## rhombohedral CdGa₂SiN₄ (R-3, rhombohedral)
ML-GW (G0W0 from r2SCAN) results
predicted band gap: 3.2 eV